Output of a DFT surrogate for known or invented materials:

triclinic B5 Ti1(001) surface in P-1 by ML-DFT-r2SCAN → workfunction 5.52 eV
tetragonal Ag1 Ge2 Sc2(100) surface in P4/mbm by ML-DFT-PBEsol → workfunction 3.94 eV
Pt3ScO6 in Cmmm, (010) surface by ML-DFT-r2SCAN → workfunction 5.58 eV
BaAu2Ge2 in I4/mmm, (001) surface by ML-DFT-PBEsol → workfunction 2.67 eV
La2UTc2 in C2/c, (11-1) surface by ML-r2SCAN+rVV10 → workfunction 2.97 eV
monoclinic Ag1 Au1 Cu2(10-3) surface in Cm by ML-DFT-r2SCAN → workfunction 4.66 eV
Sr3Pt2Zn3 in Cmcm, (132) surface by ML-DFT-r2SCAN → workfunction 2.85 eV
Mg2Ti6Zn in Fmmm, (311) surface by ML-DFT-r2SCAN → workfunction 3.91 eV
hexagonal Hf3 N2 Ta1(0001) surface in P63/mmc by ML-DFT-r2SCAN → workfunction 4.70 eV
Zr2MnFe3 in R-3m, (10-17) surface by ML-DFT-r2SCAN → workfunction 3.63 eV
TiVCrN in P4/nmm, (001) surface by ML-DFT-r2SCAN → workfunction 3.26 eV
monoclinic Pd5 Te2(310) surface in C2/c by ML-DFT-r2SCAN → workfunction 4.76 eV
cubic La8 Mg10 Ta9 V3(331) surface in F-43m by ML-DFT-r2SCAN → workfunction 3.21 eV
monoclinic S16 Se3 Te1 Y20(10-3) surface in Pm by ML-DFT-r2SCAN → workfunction 2.49 eV
orthorhombic Ir1 Pd2(015) surface in Immm by ML-DFT-r2SCAN → workfunction 5.19 eV
orthorhombic Ni2 Si3 Ti3(130) surface in Cmcm by ML-DFT-r2SCAN → workfunction 4.43 eV
tetragonal Al2 Hf1 Nb1(114) surface in I4/mmm by ML-DFT-r2SCAN → workfunction 3.98 eV
orthorhombic Ag6 Cu1 Ni2(133) surface in Fmmm by ML-DFT-r2SCAN → workfunction 4.51 eV
orthorhombic N4 Ti5(011) surface in Pnma by ML-DFT-r2SCAN → workfunction 3.30 eV
hexagonal Na1 Te2 Tl1(20-21) surface in P-6m2 by ML-r2SCAN+rVV10 → workfunction 4.68 eV
monoclinic Al10 Ge20 Nb9 Zr6(100) surface in P21 by ML-DFT-r2SCAN → workfunction 4.40 eV
hexagonal Al1 H2 Ru1 Th1(20-23) surface in P63/mmc by ML-DFT-r2SCAN → workfunction 3.74 eV
monoclinic Bi2 Pd1(20-1) surface in C2/m by ML-r2SCAN+rVV10 → workfunction 4.12 eV
orthorhombic Mo2 O1(111) surface in Pbcn by ML-DFT-r2SCAN → workfunction 4.02 eV